Approximate values: calculated results with some random noise added.

The association energy for neutral defects (positive = bound) obtained with approximate HSE for F at the O position adjacent to Sc at the Mg position in MgO (Fm-3m) is about 0.13 eV.
What does approximate HSE give for the association energy for neutral defects (positive = bound) of C at the O position adjacent to Ti at the Hf position in ferroelectric orthorhombic HfO2? about 1.33 eV.
Approximate HSE predicts the association energy for neutral defects (positive = bound) for Al on Ti's site next to a vacancy of Sr in tetragonal SrTiO3 (I4/mcm) (remark: sensitive to the host's soft mode; the perfect host can distort, which the reference lacks; the host may rearrange around Al_Ti–v_Sr(0); the host may rearrange around v_Sr(0)) to be 0.2 eV.
Q: What is the approximate HSE association energy for neutral defects (positive = bound) for Si at the Ga position adjacent to a vacancy on the In sublattice in InGaZnO4 (P2/m, ordered alloy) (remark: Si_Ga–v_In(0) can rearrange into a lower defect; Si_Ga–v_In can rearrange into a lower defect; the host may rearrange around v_In(0))? A: 1.79 eV.
System: Ta at the Hf position adjacent to a N interstitial defect in monoclinic HfO2 (remark: Ta_Hf–N_i can rearrange into a lower defect; N_i can rearrange into a lower defect); functional: approximate HSE; association energy for neutral defects (positive = bound): 2.2 eV.
In approximate HSE, the association energy for neutral defects (positive = bound) associated with B at the Ge position adjacent to a vacancy on the Ge sublattice in zinc blende Si0.5Ge0.5 (ordered alloy) (remark: B_Ge–v_Ge(0) can rearrange into a lower defect; v_Ge(0) can rearrange into a lower defect) is 0.5 eV.
For a system consisting of Sn on Hf's site next to Ta on Hf's site in monoclinic HfO2 (P21/c), the approximate HSE association energy for neutral defects (positive = bound) is about -0.1 eV.
Entry for F at the O position adjacent to F at the O position in Si2N2O (Cmc21) (remark: the host may rearrange around F_O(0)): approximate HSE association energy for neutral defects (positive = bound) = 2.6 eV.
Estimated association energy for neutral defects (positive = bound) for Be on In's site next to a vacancy of In in zinc-blende InP (F-43m) (remark: Be_In–v_In(0) can rearrange into a lower defect; the host may rearrange around Be_In–v_In(0); Be_In–v_In can rearrange into a lower defect; v_In(0) can rearrange into a lower defect; the host may rearrange around v_In(0); v_In can rearrange into a lower defect) (approximate HSE): about 1.6 eV.
